Learned estimates of DFT results for known or invented materials (not first-principles results):

1. K in Au at 550 K: ML-r2SCAN free energy of segregation to grain boundaries -0.98 eV